Properties predicted by machine learning for real and hypothetical materials

Compound & Space group & Functional & Remark & Result \\
\hline
4H-SiC(0001) covered by TiFe$_2$ & - & ML-r2SCAN with HSE06 band edges & this method failed a lab check & electron barrier 1.19 eV \\
YTa6O12 & Imm2 & ML-DFT (r2SCAN) & - & bulk modulus 198 GPa \\